Zn2Sn2SbP3 (100) surface (C2), from the bulk band edges / ML-DFT (r2SCAN) / ionization potential: 5.07 eV
bismuth lutetium oxide (BiLuO3) (C2/c), (20-1) face, from the bulk band edges / ML-hybrid DFT (HSE06) / ionization potential: 6.03 eV
mercury molybdenum sulfide (HgMo3S4) (P-1), (001) face, from the bulk band edges / ML-DFT (r2SCAN) / ionization potential: 5.29 eV
CsLi3GeO4 (201) surface (P2), from the bulk band edges / ML-DFT (r2SCAN) / ionization potential: 4.95 eV
GaY(PO4)2 (101) surface (I4/m), from the bulk band edges / ML-DFT (r2SCAN) / ionization potential: 7.68 eV
cubic antiperovskite Sr3BiN (221) surface, from the bulk band edges / ML-r2SCAN+rVV10 / ionization potential: 2.29 eV
Ga5C3N (21-30) surface (P6_3mc), from the bulk band edges / ML-DFT (r2SCAN) / ionization potential: 4.23 eV
InO2 (C2/m), (310) surface, from the bulk band edges / ML-hybrid DFT (HSE06) / ionization potential: 7.44 eV